Estimates from a network trained on simulations for possibly hypothetical materials (not calculations)

## CdGeAs2(100) [I-42d]/NiO(100) [Fm-3m] interface
ML-r2SCAN+rVV10 results
remark: this method failed a lab check
interfacial work of separation: 0.8 J m-2

## ThN(100) [Fm-3m]/AgAlSe2(101) [I-42d] interface
ML-r2SCAN+rVV10 results
remark: this method failed a lab check
interfacial work of separation: 1.5 J m-2

## Hf2N2S(01-11) [P-3m1]/Cu(111) [Fm-3m] interface, coincidence cell 3
ML-r2SCAN+rVV10 results
remark: this method failed a lab check
interfacial work of separation: 1.7 J m-2

## BaGeO3(001) [P2_12_12_1]/ZnO(10-10) [P6_3mc] interface, coincidence cell 2
ML-r2SCAN+rVV10 results
remark: this method failed a lab check
interfacial work of separation: 1.1 J m-2